Values estimated by a neural network for possibly hypothetical materials

Calculations on a-Al22.2B12.3Si5.1O57.4N3 with ML-r2SCAN+rVV10 (remark: a learned potential made the glass) yield a Young modulus of 105 GPa.
With ML-r2SCAN+rVV10, we obtain for amorphous Hf62Ba24Ti14 oxide (remark: a learned potential made the glass) a Young modulus of 96 GPa.
With ML-r2SCAN+rVV10, we obtain for a-Si33.7La4.6O36.4N25.3 (remark: a learned potential made the glass) a Young modulus of 126 GPa.
Calculations on amorphous zirconium-silicon-hydrogen (42 at.% Zr, 23 at.% Si and 35 at.% H, mass density 2.592 g cm⁻³) with ML-r2SCAN+rVV10 (remark: a learned potential made the glass) yield a Young modulus of 150 GPa.
With ML-r2SCAN+rVV10, we obtain for amorphous Ta93Zr7 oxynitride with 35% N (remark: a learned potential made the glass) a Young modulus of 133 GPa.
Calculations on a-Pb40.4Al7.7O51.9 with ML-r2SCAN+rVV10 (remark: a learned potential made the glass) yield a Young modulus of 34 GPa.
With ML-r2SCAN+rVV10, we obtain for amorphous niobium-nitrogen-hydrogen (45 at.% Nb, 31 at.% N and 24 at.% H, mass density 2.154 g cm⁻³) (remark: a learned potential made the glass) a Young modulus of 178 GPa.
With ML-r2SCAN+rVV10, we obtain for a-Ca0.46Zr0.41Hf0.13O1.54 (remark: a learned potential made the glass) a Young modulus of 105 GPa.
Calculations on amorphous Zr74Hf18Ta8 oxide with ML-r2SCAN+rVV10 (remark: a learned potential made the glass) yield a Young modulus of 139 GPa.
Calculations on amorphous iron-phosphorus-tellurium (76 at.% Fe, 13 at.% P and 11 at.% Te) with ML-DFT (r2SCAN) (remark: a learned potential made the glass; the modulus is about 15% above a fully relaxed glass's) yield a Young modulus of 106 GPa.
Calculations on amorphous P74B26 with ML-DFT (r2SCAN) (remark: a learned potential made the glass; the modulus is about 15% above a fully relaxed glass's) yield a Young modulus of 74 GPa.
With ML-r2SCAN+rVV10, we obtain for amorphous tin-tellurium (7 at.% Sn and 93 at.% Te) (remark: a learned potential made the glass) a Young modulus of 21 GPa.
Calculations on a-Si20.5Ca7.7P6.6O65.2 with ML-r2SCAN+rVV10 (remark: a learned potential made the glass) yield a Young modulus of 59 GPa.
With ML-DFT (r2SCAN), we obtain for amorphous cobalt-silicon-boron (54 at.% Co, 26 at.% Si and 20 at.% B) (remark: a learned potential made the glass; the modulus is about 15% above a fully relaxed glass's) a Young modulus of 202 GPa.
With ML-r2SCAN+rVV10, we obtain for a-Si28.1Zr7.9O48N16 (remark: a learned potential made the glass) a Young modulus of 105 GPa.
Calculations on a-La26.8Te6.4Hf4.5O62.2 with ML-r2SCAN+rVV10 (remark: a learned potential made the glass) yield a Young modulus of 74 GPa.
With ML-r2SCAN+rVV10, we obtain for a-Hf33Al4.2Zr1.2O35.8N25.9 (remark: a learned potential made the glass) a Young modulus of 166 GPa.
Calculations on a-Ca28Si19.5O23.6N28.9 with ML-r2SCAN+rVV10 (remark: a learned potential made the glass) yield a Young modulus of 102 GPa.
Calculations on amorphous Sn8Te83S9 with ML-r2SCAN+rVV10 (remark: a learned potential made the glass) yield a Young modulus of 20 GPa.
With ML-r2SCAN+rVV10, we obtain for a-Ba33.6Bi13.1O53.3 (remark: a learned potential made the glass) a Young modulus of 35 GPa.
Calculations on a-Te17.7Ge11.9Al4.4O65.9 with ML-r2SCAN+rVV10 (remark: a learned potential made the glass) yield a Young modulus of 52 GPa.
Calculations on a-Zn18.3Ga14.4In10.9O56.3 with ML-r2SCAN+rVV10 (remark: a learned potential made the glass) yield a Young modulus of 100 GPa.
Calculations on amorphous Si33Ca43Mg24 with ML-DFT (r2SCAN) (remark: a learned potential made the glass; the modulus is about 15% above a fully relaxed glass's) yield a Young modulus of 43 GPa.
Calculations on amorphous Al80Zn15La5 oxide with ML-r2SCAN+rVV10 (remark: a learned potential made the glass) yield a Young modulus of 137 GPa.